Surrogate-model predictions for real and hypothetical materials:

## As₃Be₂Ge₂N (space group No. 5)
ML-DFT (r2SCAN) results
average linear thermal expansivity at T = 300 K: 6.0 10⁻⁶/K